Properties predicted by machine learning for real and hypothetical materials (not simulated directly)

With ML-DFT-r2SCAN, we obtain for the a-SiO2/a-HfO2 interface with Sc–Ga oxide interlayer (cation ratio 75:25) (remark: a learned potential made the glass; this method failed a lab check; the HfO2 is largely crystalline) a threshold-voltage change (ΔVTH) of -0.09 V.
Calculations on a-Ge0.51Y0.49O1.755 with ML-DFT-r2SCAN (remark: a learned potential made the glass) yield an estimated band gap including tail states of 3.9 eV.
With ML-PBEsol with spin–orbit coupling, we obtain for Sc2MoN (P4mm, #99) an electrical resistivity at 300 K of 28 uOhm cm.
With ML-DFT-r2SCAN, we obtain for Sc12Co6Sb (Im-3, #204) a bulk modulus B0 of 78 GPa.